1. V3Zn on amorphous SiO2: ML-DFT (r2SCAN) (remark: a learned potential made the glass; this method failed a lab check) effective work function 3.97 eV
2. Al3Hf electrode on amorphous Al2O3, with 4.5 interfacial O atoms per nm²: ML-DFT (r2SCAN) (remark: a learned potential made the glass; this method failed a lab check) effective work function 3.61 eV
3. Re3Os on amorphous Al2O3: ML-DFT (r2SCAN) (remark: a learned potential made the glass; this method failed a lab check) effective work function 4.38 eV
4. crystalline WZrN2 electrode on amorphous HfO2, with 4.5 interfacial O atoms per nm²: ML-DFT (r2SCAN) (remark: a learned potential made the glass; this method failed a lab check) effective work function 4.38 eV
5. OsPd electrode on amorphous HfO2: ML-DFT (r2SCAN) (remark: a learned potential made the glass; this method failed a lab check) effective work function 4.59 eV
6. HfAl on amorphous SiO2: ML-DFT (r2SCAN) (remark: a learned potential made the glass; this method failed a lab check) effective work function 3.94 eV
7. CuZr electrode on amorphous Al2O3: ML-DFT (r2SCAN) (remark: a learned potential made the glass; this method failed a lab check) effective work function 3.73 eV
8. Sc3Lu electrode on amorphous Al2O3, with 2 interfacial O atoms per nm²: ML-DFT (r2SCAN) (remark: a learned potential made the glass; this method failed a lab check) effective work function 3.37 eV
9. crystalline Ta3NbN4 electrode on amorphous HfO2: ML-DFT (r2SCAN) (remark: a learned potential made the glass; this method failed a lab check) effective work function 4.62 eV
10. W3Zr on amorphous HfO2: ML-DFT (r2SCAN) (remark: a learned potential made the glass; this method failed a lab check) effective work function 3.65 eV
11. CrPt electrode on amorphous HfO2: ML-DFT (r2SCAN) (remark: a learned potential made the glass; this method failed a lab check) effective work function 4.36 eV
12. Cd electrode on amorphous Al2O3: ML-DFT (r2SCAN) (remark: a learned potential made the glass; this method failed a lab check) effective work function 3.81 eV
13. Sc3Al electrode on amorphous ZrO2, with 7 interfacial O atoms per nm²: ML-DFT (r2SCAN) (remark: a learned potential made the glass; this method failed a lab check) effective work function 3.51 eV
14. Ir3In on amorphous HfO2: ML-DFT (r2SCAN) (remark: a learned potential made the glass; this method failed a lab check) effective work function 4.32 eV
15. Pt3Y electrode on amorphous ZrO2: ML-DFT (r2SCAN) (remark: a learned potential made the glass; this method failed a lab check) effective work function 4.41 eV
16. CoRu electrode on amorphous ZrO2: ML-DFT (r2SCAN) (remark: a learned potential made the glass; this method failed a lab check) effective work function 4.48 eV
17. Ir3Ni electrode on amorphous HfO2, with 2 interfacial O atoms per nm²: ML-DFT (r2SCAN) (remark: a learned potential made the glass; this method failed a lab check) effective work function 5.02 eV
18. crystalline WAlN2 electrode on amorphous HfSiO4: ML-DFT (r2SCAN) (remark: a learned potential made the glass; this method failed a lab check) effective work function 4.30 eV
19. crystalline IrRu electrode on amorphous HfO2: ML-DFT (r2SCAN) (remark: a learned potential made the glass; this method failed a lab check) effective work function 4.79 eV
20. crystalline Al3Nb electrode on amorphous HfSiO4, with 7 interfacial O atoms per nm²: ML-DFT (r2SCAN) (remark: a learned potential made the glass; this method failed a lab check) effective work function 3.82 eV
21. Zr3Sb electrode on amorphous Al2O3, with 4.5 interfacial O atoms per nm²: ML-DFT (r2SCAN) (remark: a learned potential made the glass; this method failed a lab check) effective work function 3.78 eV
22. Pt3Mo electrode on amorphous HfO2: ML-DFT (r2SCAN) (remark: a learned potential made the glass; this method failed a lab check) effective work function 4.73 eV
23. crystalline NbC electrode on amorphous SiO2: ML-DFT (r2SCAN) (remark: a learned potential made the glass; this method failed a lab check) effective work function 4.05 eV
24. largely disordered Au3Sb electrode on amorphous Al2O3, with 7 interfacial O atoms per nm²: ML-DFT (r2SCAN) (remark: a learned potential made the glass; this method failed a lab check) effective work function 6.03 eV